Estimated by a model fitted to DFT

surrogate HSE06 predicts that the V_S-Be_i complex in bulk 2H-WS2 has a binding energy (positive if they attract) (v_S(-1) + Be_i(+1) → v_S–Be_i(0)) of 2.17 eV.
ML-predicted HSE06 predicts that tungsten in place of one zirconium atom next to a copper interstitial in zircon (ZrSiO4) has a binding energy for W_Zr(+2) + Cu_i(+2) → W_Zr–Cu_i(+4) of -1.13 eV.
ML-HSE06 gives interstitial Cl next to interstitial F in bixbyite In2O3 (Ia-3) a binding energy (positive if they attract) (Cl_i(+1) + F_i(-1) → Cl_i–F_i(0)) of 0.71 eV.
ML-predicted HSE06 gives Fe at a site normally held by Si paired with substitutional Sn on the Si site at nearest-neighbour distance in SiGe, ordered as zinc blende (the real alloy is random) a binding energy (positive if they attract) (Fe_Si(0) + Sn_Si(0) → Fe_Si–Sn_Si(0)) of 0.05 eV.
estimated HSE06 predicts that As on the N site paired with substitutional Ta on the Ga sublattice in wurtzite GaN (P63mc) has a binding energy (positive if they attract) (between neutral defects) of 0.45 eV.
ML-estimated HSE06 gives the nearest-neighbour pair of one Al atom in place of a host Si atom and Te on the N sublattice in β-Si3N4 a binding energy (positive if they attract) (Al_Si(-1) + Te_N(-1) → Al_Si–Te_N(-2)) of -0.21 eV.
ML-estimated HSE06 predicts that a vacant Ga site next to Lu substituting for Ga in zinc-blende GaSb has a pair binding energy at total charge -1 of 0.32 eV.
ML-HSE06 predicts that one Cr atom in an interstitial position in the first coordination shell of one Ge atom in an interstitial position in rutile GeO2 has a binding energy (positive if they attract) (Cr_i(+1) + Ge_i(+2) → Cr_i–Ge_i(+3)) of 0.33 eV.
ML-HSE predicts that a pair made of a Be substitutional on Si and a vanadium substitutional on C in 4H-silicon carbide has an association energy (Fermi level at the conduction band minimum, positive means attraction) of 0.81 eV.
surrogate HSE06 predicts that a nearest-neighbor pair of a Ti atom occupying a Mg site and Ba in place of one Mg atom in rock-salt MgO has a neutral complex dissociation energy of 0.19 eV.
ML-HSE06 gives the N_O substitutional defect in the first coordination shell of K substituting for Hf in HfO2 (Pca21) an energy released by the reaction K_Hf(-3) + N_O(+2) → K_Hf–N_O(-1) of 2.31 eV.
ML-predicted HSE06 predicts that Hf at a site normally held by Zn with the I-on-S substitution as its nearest neighbour in zinc-blende ZnS has a fixed-charge binding energy (q = +1) of 0.54 eV.